Surrogate-model predictions

* Fm3̄m KH(100)/Fm3̄m LiCl(100): ML-estimated r2SCAN+rVV10 work of separation 0.2 J/m²
* P4/nmm Ta2Se(001) on P-6m2 ZrTe(10-10): ML-estimated r2SCAN+rVV10 work of separation 0.3 J/m²